Machine-learning estimates, not calculations

AlN, zinc–silicon complex (Zn(Al)–Si(N)) by ML-HSE → E_b (Si(N)[−1] + Zn(Al)[−1] -> (Si(N)-Zn(Al))[−2], > 0 is attractive) -0.35 eV
β-Ga2O3 in C2/m, Si on Ga's site next to interstitial Cu by estimated HSE → E_b (Si(Ga)[+1] + Cu(i)[−1] -> (Si(Ga)-Cu(i))[0], > 0 is attractive) 0.66 eV
2H-MoS2 in P63/mmc, scandium–copper complex (Sc(Mo)–Cu(Mo)) by estimated HSE → E_b (Cu(Mo)[−1] + Sc(Mo)[−2] -> (Cu(Mo)-Sc(Mo))[−3], > 0 is attractive) -0.07 eV
HfO2 in Pca21, lithium–arsenic complex (Li(i)–As(Hf)) by estimated HSE → E_b (As(Hf)[−3] + Li(i)[+1] -> (As(Hf)-Li(i))[−2], > 0 is attractive) 1.38 eV
beta-SiC, selenium–bismuth complex (Se(Si)–Bi(Si)) by ML-HSE (remark: shallow levels aren't counted) → (0/+1) charge transition level below the CBM 0.05 eV
Al2O3 in C2/m, Ta migration by the vacancy mechanism, θ-phase, on Al's site, paired with a vacancy of Al, charge -1 by estimated r²SCAN → migration barrier 3.06 eV
rhombohedral AlLaO3, migration of the tantalum interstitial, 3+ charge state by estimated r²SCAN → migration barrier 1.78 eV
rutile TiO2, vacancy–selenium complex (v(O)–Se(O)) by ML-HSE (remark: shallow levels aren't counted) → (+2/+4) charge transition level below the CBM 2.2 eV
InP, gallium–beryllium complex (Ga(P)–Be(In)) by surrogate HSE (remark: shallow levels aren't counted) → (0/+1) charge transition level above the VBM 0.46 eV
CdTe in F-43m, Ge migration by the vacancy mechanism, zinc-blende, on Cd's site, paired with a vacancy of Cd, charge -2 by ML-predicted r²SCAN → migration barrier 1.45 eV
Si, sodium–zirconium complex (Na(i)–Zr(Si)) by ML-predicted HSE → E_b (Zr(Si)[0] + Na(i)[+1] -> (Zr(Si)-Na(i))[+1], > 0 is attractive) 0.19 eV
Mo, diffusion of molybdenum-site indium via molybdenum vacancies by ML-estimated r²SCAN → migration barrier 1.7 eV
alpha-quartz SiO2 in P3221, hafnium–arsenic complex (Hf(Si)–As(Si)) by ML-estimated HSE → E_b (As(Si)[+1] + Hf(Si)[0] -> (As(Si)-Hf(Si))[+1], > 0 is attractive) 0.26 eV
β-Si3N4, lutetium–germanium complex (Lu(Si)–Ge(Si)) by ML-predicted HSE (remark: shallow levels aren't counted) → (0/+1) charge transition level above the VBM 0.2 eV
bixbyite Y2O3, nitrogen–selenium complex (N(i)–Se(O)) by surrogate HSE (remark: shallow levels aren't counted) → (−1/0) charge transition level above the VBM 2.72 eV
ZnO, iron–beryllium complex (Fe(i)–Be(Zn)) by ML-estimated HSE (remark: shallow levels aren't counted) → (+2/+3) charge transition level above the VBM 0.33 eV